# Output of a DFT surrogate for real and hypothetical materials (not first-principles results)

interface of AlSb0.6875As0.3125 with Al0.5Ga0.5As0.5Sb0.5 (substrate: GaAs0.625Sb0.375(110)); ML-HSE06+SOC (remark: this method failed a lab check); electron barrier from the first layer into the second 0.28 eV
interface of Ge0.125Si0.875 with Sn0.09375Ge0.90625 (substrate: Si0.75Ge0.25(001)); ML-HSE06+SOC (remark: this method failed a lab check); electron barrier from the first layer into the second 0.36 eV
interface of Ge with AlSb0.3125P0.6875 (substrate: GaSb(001)); ML-HSE06+SOC (remark: this method failed a lab check); electron barrier from the first layer into the second 0.41 eV
interface of Cd0.4375Mg0.5625S0.25Se0.75 with InSb0.125P0.875 (substrate: GaSb(001)); ML-HSE06+SOC (remark: this method failed a lab check); electron barrier from the first layer into the second -0.47 eV
interface of InP0.9375As0.0625 with Al0.375In0.625As (substrate: InP(110)); ML-HSE06+SOC (remark: this method failed a lab check); electron barrier from the first layer into the second 0.11 eV
interface of In0.125Al0.0625Ga0.8125Sb with In0.1875Al0.8125As0.25Sb0.75 (substrate: InAs(001)); ML-HSE06+SOC (remark: this method failed a lab check); electron barrier from the first layer into the second 0.40 eV
interface of Ga0.1875In0.8125As with AlAs (substrate: InAs(001)); ML-HSE06+SOC (remark: this method failed a lab check); electron barrier from the first layer into the second 0.80 eV
interface of AlSb0.0625As0.9375 with Ga0.625Al0.375As (substrate: AlAs(001)); ML-HSE06+SOC (remark: this method failed a lab check); electron barrier from the first layer into the second 0.20 eV
interface of Al0.25Ga0.75As0.625P0.375 with In0.375Al0.5Ga0.125As (substrate: AlAs0.5Sb0.5(110)); ML-HSE06+SOC (remark: this method failed a lab check); electron barrier from the first layer into the second 0.11 eV
interface of In0.3125Ga0.6875As0.1875Sb0.8125 with In0.6875Al0.3125As0.5625P0.4375 (substrate: In0.9375Ga0.0625P(110)); ML-HSE06+SOC (remark: this method failed a lab check); electron barrier from the first layer into the second -0.02 eV
interface of Ga0.9375In0.0625As with Ga0.8125Al0.1875As (substrate: Si0.03125Ge0.96875(001)); ML-HSE06+SOC (remark: this method failed a lab check); electron barrier from the first layer into the second 0.21 eV
interface of InSb0.9375P0.0625 with In0.8125Al0.0625Ga0.125Sb (substrate: InSb(110)); ML-HSE06+SOC (remark: this method failed a lab check); electron barrier from the first layer into the second 0.07 eV
interface of Mg0.5Hg0.5Te with InSb0.375P0.625 (substrate: MgSe0.25Te0.75(110)); ML-HSE06+SOC (remark: this method failed a lab check); electron barrier from the first layer into the second -0.77 eV
interface of In0.5625Al0.0625Ga0.375As with Mg0.5625Cd0.4375S (substrate: Hg0.1875Cd0.8125S(001)); ML-HSE06+SOC (remark: this method failed a lab check); electron barrier from the first layer into the second 0.56 eV
interface of InAs with GaSb0.375As0.625 (substrate: AlAs0.6Sb0.4(001)); ML-HSE06+SOC (remark: this method failed a lab check); electron barrier from the first layer into the second 0.54 eV
interface of InAs with Al0.5625In0.4375Sb (substrate: GaSb(001)); ML-HSE06+SOC (remark: this method failed a lab check); electron barrier from the first layer into the second 1.36 eV
interface of Zn0.75Cd0.25S0.5Te0.5 with Zn0.625Cd0.375S0.8125Se0.1875 (substrate: InP(110)); ML-HSE06+SOC (remark: this method failed a lab check); electron barrier from the first layer into the second -0.46 eV
Al0.75Ga0.25As0.9375P0.0625/In0.125Ga0.875As on GaAs(001); ML-HSE06+SOC (remark: this method failed a lab check); electron barrier from the first layer into the second -0.36 eV
In0.4375Al0.5625As/In0.75Al0.25As on InP(001); ML-HSE06+SOC (remark: this method failed a lab check); electron barrier from the first layer into the second -0.43 eV
interface of Ga0.5In0.5P with In0.125Al0.1875Ga0.6875As (substrate: GaP(001)); ML-HSE06+SOC (remark: this method failed a lab check); electron barrier from the first layer into the second -0.02 eV
interface of GaSb0.875As0.125 with AlSb (substrate: GaAs(110)); ML-HSE06+SOC (remark: this method failed a lab check); electron barrier from the first layer into the second -0.18 eV
GaSb/Ga0.375Al0.625As0.5P0.5 on GaSb(001); ML-HSE06+SOC (remark: this method failed a lab check); electron barrier from the first layer into the second -0.35 eV
AlAs0.125Sb0.875/In0.5Al0.5As0.625Sb0.375 on GaSb(001); ML-HSE06+SOC (remark: this method failed a lab check); electron barrier from the first layer into the second -0.59 eV
interface of InSb0.125As0.875 with AlAs (substrate: InP(001)); ML-HSE06+SOC (remark: this method failed a lab check); electron barrier from the first layer into the second 0.78 eV
interface of In0.625Al0.375As0.8125P0.1875 with In0.5625Al0.4375As0.9375P0.0625 (substrate: InP(110)); ML-HSE06+SOC (remark: this method failed a lab check); electron barrier from the first layer into the second 0.03 eV
interface of InP with CdSe0.4375S0.5625 (substrate: GaAs(110)); ML-HSE06+SOC (remark: this method failed a lab check); electron barrier from the first layer into the second -0.38 eV
interface of Ga0.25In0.75As with In0.5Al0.5As0.8125P0.1875 (substrate: InP(110)); ML-HSE06+SOC (remark: this method failed a lab check); electron barrier from the first layer into the second 0.62 eV
interface of In0.6875Ga0.3125As0.75P0.25 with GaSb (substrate: GaAs(110)); ML-HSE06+SOC (remark: this method failed a lab check); electron barrier from the first layer into the second 0.32 eV
interface of Hg0.5Cd0.5Se0.6875Te0.3125 with Ga0.125Al0.875As (substrate: GaAs(001)); ML-HSE06+SOC (remark: this method failed a lab check); electron barrier from the first layer into the second 1.17 eV
interface of Ga0.6875In0.3125Sb with In0.625Ga0.375As0.8125Sb0.1875 (substrate: GaSb(001)); ML-HSE06+SOC (remark: this method failed a lab check); electron barrier from the first layer into the second -0.69 eV
interface of GaP0.375As0.625 with Al0.6875Ga0.3125As0.5P0.5 (substrate: InP(110)); ML-HSE06+SOC (remark: this method failed a lab check); electron barrier from the first layer into the second 0.35 eV
Ge/Si0.25Ge0.71875Sn0.03125 on Si0.75Ge0.25(001); ML-HSE06+SOC (remark: this method failed a lab check); electron barrier from the first layer into the second -0.13 eV